Approximate values from a learned model for materials that may not exist (not simulated directly)

ML-HSE06 gives Ca₃TaAs₃O [Pnma] a predicted band gap including spin-orbit coupling of 1.75 eV.

ML-r²SCAN gives Cs₂HfMo₃O₁₂ [C2] a predicted band gap including spin-orbit coupling of 3.97 eV.

ML-HSE06 predicts that MnMo₂O₄ [F4̄3m] has a predicted band gap including spin-orbit coupling of 2.52 eV.

ML-r²SCAN gives Ag₂Bi₂Ga₃ [C2/m] a predicted band gap including spin-orbit coupling of 0.00 eV.

ML-r²SCAN gives AgGeS [Pnma] a predicted band gap including spin-orbit coupling of 0.01 eV.

ML-HSE06 predicts that Sr₄(BO₃)₂(O₂) [P1̄] has a predicted band gap including spin-orbit coupling of 5.17 eV.

ML-HSE06 gives CsSn₆As₈PO₃₁ [P2] a predicted band gap including spin-orbit coupling of 3.95 eV.

ML-r²SCAN predicts that NaAu₆Sb₂ [C2/m] has a predicted band gap including spin-orbit coupling of 0.00 eV.

ML-HSE06 gives Mg₄CaTe₅ [R3̄m] a predicted band gap including spin-orbit coupling of 1.57 eV.

ML-HSE06 gives Ga₂Se₂S [Pnma] a predicted band gap including spin-orbit coupling of 2.80 eV.

ML-GW (G0W0 from HSE06) predicts that AuVSe₂ [P6₃/mmc] has a predicted band gap including spin-orbit coupling of 0.97 eV.

ML-r²SCAN gives RbAl₂Rh₂ [C2] a predicted band gap including spin-orbit coupling of 0.01 eV.

ML-r²SCAN predicts that CeO₄Si₁₂ [Im3̄] has a predicted band gap including spin-orbit coupling of 0.02 eV.

ML-r²SCAN predicts that TiTa₆Y₅ [Cmmm] has a predicted band gap including spin-orbit coupling of 0.00 eV.

ML-r²SCAN predicts that Ra₂MnVSe₆ [Fm3̄m] has a predicted band gap including spin-orbit coupling of 0.00 eV.

ML-GW (G0W0 from r²SCAN) gives AlIn₆Ga₁₀As₁₇ [C2/m] a predicted band gap including spin-orbit coupling of 0.86 eV.